formula  space group  system  method  mean lattice thermal conductivity with one isotope of each element at 300 K by the Boltzmann equation in r2SCAN [W/(m K)]
Ga₂SiPbS₆  P-1  temperature: 300  ML-r2SCAN  0.72